Machine-learning estimates, not calculations

| Formula | Theory | Remark | Work of interfacial separation [J m⁻²] |
|---|---|---|---|
| scandium vanadate (100)/platinum disulfide (0001) stack | surrogate r2SCAN+rVV10 | - | 0.3 |
| tantalum arsenide (101)/LiC (101) stack | surrogate r2SCAN+rVV10 | this method failed a lab check: work of separation | 1 |
| Cmcm TaB(001) on I41/amd Sn(101) | surrogate r2SCAN+rVV10 | - | 2.7 |
| Co$_2$MnSn (100)/ScPt (110) stack | surrogate r2SCAN+rVV10 | - | 3.6 |
| TiAlN$_2$ (001) [rock salt (100)]/indium phosphide (110) stack | surrogate r2SCAN+rVV10 | this method failed a lab check: work of separation | 1.3 |
| titanium disilicide (021) (Cmcm)/hexagonal cobalt (0001) stack | surrogate r2SCAN+rVV10 | - | 3.7 |
| Ba$_4$As$_2$O (001)/tribarium silicate (001) stack | surrogate r2SCAN+rVV10 | - | 1.2 |
| ruthenium (10$\bar{1}$1)/lithium hexafluorozirconate (20$\bar{2}$1) stack | surrogate r2SCAN+rVV10 | this method failed a lab check: work of separation | 0.3 |
| tantalum (100)/Nb$_5$Ge$_3$ (110) stack | surrogate r2SCAN+rVV10 | - | 4.2 |